Estimates from a network trained on simulations for possibly hypothetical materials

[ML-r2SCAN, quasi-harmonic to first order] Al3TaC4 in P63/mmc, #194: r²SCAN orientation-averaged coefficient of linear thermal expansion at 300 K = 6.7 ppm/°C
[ML-r2SCAN, quasi-harmonic to first order] Be5CO5 in Cm: r²SCAN orientation-averaged coefficient of linear thermal expansion at 300 K = 4.1 ppm/°C